Machine-learning estimates, not calculations

Crystal	Symmetry	System	Theory	Result
zinc-blende InP	-	Ti(i) [+1]	ML-estimated r2SCAN	energy barrier for diffusion (excluding formation) 1.29 eV
Cu2O	Pn-3m	Zr migration by the interstitial mechanism, cuprite, charge +1	ML-predicted r2SCAN	long-range migration barrier 0.61 eV
Al2O3	-	interstitial Cr atom in the +2 charge state, corundum	ML-estimated r2SCAN	migration barrier 3.7 eV
Ga2O3	-	As on the O site paired with a O vacancy in charge state +1, β-phase	ML-predicted r2SCAN	activation energy for migration 2.68 eV
ZrO2	P42/nmc	Mn_Zr–V_Zr pair in charge state -1, tetragonal	ML-estimated r2SCAN	migration barrier 3.21 eV
MgO	-	Mg-site Ge with an adjacent Mg vacancy in charge state 0, rock-salt	ML-r2SCAN	migration barrier 2.65 eV
TiO2	P42/mnm	F(i)(+1), rutile	estimated r2SCAN	migration barrier 1.55 eV
3C-SiC	-	interstitial Mg atom [0]	estimated HSE06	hopping barrier for long-range diffusion 1.81 eV
silicon	-	interstitial Al, q = -1	ML-estimated HSE06	migration barrier 1.05 eV
InGaAs2	P-4m2	hydrogen migration by the interstitial mechanism, ordered zinc-blende, charge -1	ML-predicted r2SCAN	migration enthalpy 0.74 eV
In2O3	-	N in interstitial configuration with charge -3, bixbyite	ML-estimated r2SCAN	migration energy 2.01 eV
Ta	-	Y substituting Ta and migrating via a Ta vacancy, bcc	ML-estimated r2SCAN	energy barrier for diffusion (excluding formation) 1.06 eV